Estimated by a model fitted to DFT

Compound; Symmetry; System; Theory; Result
zinc-blende BAs; -; Mo_B-Zn_B pair; ML-estimated HSE06; binding energy (positive if they attract) (Mo_B(+2) + Zn_B(-1) → Mo_B–Zn_B(+1)) 0.9 eV
monoclinic HfO2; -; Al on Hf's site next to Lu on Hf's site; ML-estimated HSE06; energy lowering upon pairing, Al_Hf(0) + Lu_Hf(0) → Al_Hf–Lu_Hf(0) 1.52 eV
zinc-blende GaP; F-43m; Hf occupying one Ga site adjacent to S at a site normally held by P; ML-HSE06; binding energy (positive if they attract) (Hf_Ga(+1) + S_P(+1) → Hf_Ga–S_P(+2)) -0.41 eV
rutile SnO2; P42/mnm; Mg on the Sn sublattice as a nearest neighbour of one Cr atom in an interstitial position; ML-predicted HSE06; binding energy with pair and constituents neutral 5.66 eV
diamond cubic Si; Fd-3m; Cl_i interstitial paired with a Co_i interstitial; ML-predicted HSE06; equilibrium binding energy at the valence band's top 0.01 eV
wurtzite ZnO; P63mc; Cr_i interstitial next to a F_i interstitial; estimated HSE06; binding energy (positive if they attract) (between neutral defects) 2.69 eV
zinc-blende InP; -; Cl_P-Cl_P complex; ML-predicted HSE06; association energy for Cl_P(+1) + Cl_P(+1) → Cl_P–Cl_P(+2) 0.51 eV
diamond-cubic Ge; Fd-3m; vacancy on the Ge site paired with a N atom at an interstitial site; ML-predicted HSE06; complex binding energy for total charge 0 2.21 eV
tetragonal SrTiO3; I4/mcm; substitutional Y on the Sr sublattice beside substitutional Sb on the Sr sublattice; estimated HSE06; complex binding energy, Sb_Sr(+1) + Y_Sr(+1) → Sb_Sr–Y_Sr(+2) -0.03 eV
bulk 2H-WSe2; -; complex of Cu at a W site and a Mn interstitial; surrogate HSE06; fixed-charge binding energy (q = -1) 2.51 eV
α-quartz SiO2; P3221; first-neighbour pair formed by substitutional Te on the O site and the Fe-on-Si substitution; ML-estimated HSE06; neutral-state association energy 2.36 eV
wurtzite GaN; P63mc; nearest-neighbour configuration of an interstitial Li atom and Ge at a site normally held by Ga; ML-estimated HSE06; stabilization energy of the pair in Ge_Ga(+1) + Li_i(+1) → Ge_Ga–Li_i(+2) -0.48 eV